ML-DFT (r2SCAN) gives K3Bi(AsO4)2 (space group Pmn2_1, #31) a r2SCAN gap without SOC of 3.80 eV.
ML-DFT (r2SCAN) predicts that Ca9Cd6As7HSe8 (space group P2_12_12_1, #19) has a r2SCAN gap without SOC of 0.93 eV.
ML-DFT (r2SCAN) gives AlSiPSe (space group P3m1, #156) a r2SCAN gap without SOC of 1.20 eV.
ML-DFT (r2SCAN) gives NaCdSiO3(OH) (space group P2_12_12_1, #19) a r2SCAN gap without SOC of 3.36 eV.
ML-DFT (r2SCAN) predicts that S12H12CdO6 (space group C2/c, #15) has a r2SCAN gap without SOC of 3.31 eV.
ML-DFT (r2SCAN) gives K2PuN2 (space group C2/m) a r2SCAN gap without SOC of 0.40 eV.
ML-DFT (r2SCAN) predicts that KBaAsS4 (space group P21/m) has a r2SCAN gap without SOC of 2.23 eV.
ML-DFT (r2SCAN) gives the strontium zinc silicide Sr12Zn2Si7 (space group P-31m, #162) a r2SCAN gap without SOC of 0.24 eV.
ML-DFT (r2SCAN) predicts that the sodium palladium bromide NaPdBr5 (space group C2/c, #15) has a r2SCAN gap without SOC of 0.37 eV.
ML-DFT (r2SCAN) predicts that CsLiI2F8 (space group C2/m) has a r2SCAN gap without SOC of 3.35 eV.
ML-DFT (r2SCAN) predicts that K4GdTiH2F9 (space group C2/m, #12) has a r2SCAN gap without SOC of 3.32 eV.
ML-DFT (r2SCAN) gives CsKHgBr4 (space group P21/m) a r2SCAN gap without SOC of 2.70 eV.
ML-DFT (r2SCAN) predicts that FrAgMgPo2 (space group I-4m2, #119) has a r2SCAN gap without SOC of 1.07 eV.
ML-DFT (r2SCAN) predicts that Ni6H10N6O4 (space group P-1, #2) has a r2SCAN gap without SOC of 0.97 eV.
ML-DFT (r2SCAN) gives Fr2UICl6 (space group Fm-3m, #225) a r2SCAN gap without SOC of 1.20 eV.
ML-DFT (r2SCAN) predicts that the barium tantalum nitride Ba2TaN3 (space group Cmc2_1, #36) has a r2SCAN gap without SOC of 2.38 eV.